Estimated by a model fitted to DFT

surrogate hybrid DFT (HSE06) run on HfO2 (Pca2_1), Co_i–W_Hf center finished: binding energy (positive if they attract) (W_Hf(-2) + Co_i(-1) → W_Hf–Co_i(-3)) = 1.29 eV
ML-hybrid DFT (HSE06) run on 4H-SiC (P6_3mc), N_C–Au_Si center finished: binding energy (positive if they attract) (between neutral defects) = 3.69 eV